{"formula": "CaZnSO", "sg": "P-4m2", "case": "V_{S} defect", "xc": "ML-r²SCAN with HSE06 band edges", "remark": "further charges may be stable", "transition level above valence band (0/-1) [eV]": 3.42}
{"formula": "K₃V₅O₁₄", "sg": "P31m", "xc": "ML-HSE", "electronic permittivity": 3.76}
{"formula": "Ag₂MgO₂", "sg": "R-3m", "xc": "ML-r²SCAN", "predicted band gap [eV]": 0.14}
{"formula": "SrSnO₃/PbHfO₃ heterostructure (substrate: LaAl₀.₇₅Lu₀.₂₅O₃(001))", "xc": "an ML model of a dielectric-dependent hybrid+SOC", "remark": "this method failed a lab check", "electron barrier from the first layer into the second [eV]": -0.03}
{"formula": "TaSn", "sg": "Cmmm", "xc": "ML-r²SCAN", "phonon-limited resistivity at 300 K [μΩ cm]": 29.3}
{"formula": "Be₂CON₂", "sg": "R-3m", "xc": "ML-r²SCAN, quasi-harmonic to first order", "mean linear thermal expansion at 300 K by r2SCAN [10⁻⁶/K]": 4.3}
{"formula": "a-ZrO₂ with a crystalline IrTc overlayer, interfacial oxygen 7 nm⁻²", "xc": "ML-r²SCAN", "remark": "a learned potential made the glass", "unrelaxed work of separation [J/m²]": 2.17}
{"formula": "HfVCrO6", "sg": "Pc", "xc": "ML-r²SCAN+U", "mean electron mass [m_e]": 2.75}
{"formula": "BaMn5Ni3Ge2B6", "sg": "Cmcm", "xc": "ML-GGA-PBEsol", "phonon-limited resistivity at 300 K [μΩ cm]": 75}
{"formula": "GdNbO4", "sg": "C2/c", "case": "(010) surface, from the bulk band edges", "xc": "ML-r²SCAN", "ionization energy [eV]": 7.62}
{"formula": "Ru2Si on ZnO(000-1)", "xc": "ML-r²SCAN", "interface energy [J/m²]": 0.82}
{"formula": "CsRbZnI₄", "sg": "P2₁/m", "xc": "ML-r²SCAN+rVV10", "predicted band gap [eV]": 3.70}
{"formula": "Sr2Ta3In14Co9", "sg": "Pm-3m", "xc": "ML-r²SCAN", "phonon-limited resistivity at 300 K [μΩ cm]": 83}
{"formula": "AgNiSe₂", "sg": "R-3m", "case": "(0001) surface", "xc": "ML-r²SCAN", "work function [eV]": 4.42}
{"formula": "Zr₄FeGe", "sg": "I422", "case": "(3 3 2) surface", "xc": "ML-r²SCAN", "surface energy [J/m2]": 1.85}
{"formula": "Zr2CoZn", "sg": "P4/mmm", "case": "(111) surface", "xc": "ML-r²SCAN", "surface energy [J/m2]": 1.89}